Estimates, from a fitted model

Columns: ML-estimated band gap [eV]; ML-estimated volume per atom [Å³]; ML-estimated Debye temperature [K]; ML-estimated Youngs modulus [GPa]; ML-estimated thermal conductivity [W m⁻¹ K⁻¹]
Ga$_{0.94}$Fe$_{0.06}$F$_3$ (R$\bar{3}$c, No. 167) 5.26 11.78 439 100 6.1
Fe$_2$MnBr$_8$ 2.17 28.9 142 21 1.23
Tl2NaVCl6 2.14 26.1 161 24 0.65
Li$_{0.07}$Zn$_{0.8}$Ga$_{0.93}$Si$_{1.2}$N$_3$ 4.37 10.76 709 290 12.9
Li$_{0.39}$Ag$_{0.61}$AlSe$_2$ 2.87 23.6 235 49 0.83
Sr2Ca2B4O10 6.26 12.21 460 100 2.38
FeGa$_{2.74}$Al$_{0.26}$ 0.39 15.80 401 170 6.0
MgGe$_{0.97}$Si$_{0.03}$N$_2$ 4.17 11.70 679 230 20.3
Li2RbSb 1.42 28.5 222 30 2.34
Sn$_{0.95}$Ge$_{0.05}$Se 0.85 26.7 191 44 1.18
CaAg$_2$GeS$_4$ 1.92 21.7 215 40 0.63
Sn$_{0.05}$Te$_{0.95}$I 1.07 39.3 123 20 0.62
Cs$_4$BiAs$_3$S$_7$ 1.72 31.8 146 22 0.460
Sr$_{0.7}$Ca$_{0.3}$TiN$_2$ 1.59 14.16 461 150 4.96
GaSe$_{0.08}$Te$_{0.92}$ 1.59 29.5 183 40 4.81
Hg$_2$PCl 2.03 25.4 136 32 1.00